Estimated by a model fitted to DFT

Within estimated r2SCAN+rVV10, P63/mcm Y5Ge3(0001) on Pm-3m TiRu(111) is found to have an ideal work of separation (W_sep) of 3.5 J/m^2.
a film of Ir2P(111) on Pd(100) was studied in estimated r2SCAN+rVV10, where its ideal work of separation (W_sep) equals 3.6 J/m^2.
a film of CaZn2As2(0001) on K2PdCl6(111) was studied in estimated r2SCAN+rVV10, where its ideal work of separation (W_sep) equals 0.9 J/m^2.
Within estimated r2SCAN+rVV10, a film of cubic ZnS(110) on Ba2ZnBi2(011) is found to have an ideal work of separation (W_sep) of 0.6 J/m^2.
Within estimated r2SCAN+rVV10, I4/mmm Hf3Te2(001) on Fm-3m Cu(110) is found to have an ideal work of separation (W_sep) of 1.1 J/m^2.
a film of hexagonal Co(0001) on Au(110) was studied in estimated r2SCAN+rVV10, where its ideal work of separation (W_sep) equals 2.8 J/m^2.
Pnma TiB(210) on P63/mmc Zr2N2S(0001) was studied in estimated r2SCAN+rVV10 (remark: this method failed a lab check: work of separation), where its ideal work of separation (W_sep) equals 2.9 J/m^2.
a film of YbPd(111) on CuAl2(110) was studied in estimated r2SCAN+rVV10, where its ideal work of separation (W_sep) equals 3.4 J/m^2.
Within estimated r2SCAN+rVV10, Pm-3m SmRh(110) on P-3m1 La2O3(01-11) (remark: this method failed a lab check: work of separation) is found to have an ideal work of separation (W_sep) of 1.4 J/m^2.
Fd-3m SrPd2(100) on P4/mmm MnPt(001) was studied in estimated r2SCAN+rVV10, where its ideal work of separation (W_sep) equals 3.1 J/m^2.
Within estimated r2SCAN+rVV10, Fm-3m Al(110) on Imma NiFe2O4(100) [spinel (110)] (remark: this method failed a lab check: work of separation) is found to have an ideal work of separation (W_sep) of 2.4 J/m^2.
I4/mmm La2BiO2(101) on Cmcm BaZnOS(011) was studied in estimated r2SCAN+rVV10 (remark: this method failed a lab check: work of separation), where its ideal work of separation (W_sep) equals 1.2 J/m^2.